Estimated by a model fitted to DFT

Formula	Space group	System	Theory	Binding energy (attraction positive) for Al_Hf(-1) + Li_Hf(-3) → Al_Hf–Li_Hf(-4) [eV]
HfO2	Pca21	single Li atom replacing Hf as a nearest neighbour of substitutional Al on the Hf site	ML-predicted HSE06	-0.11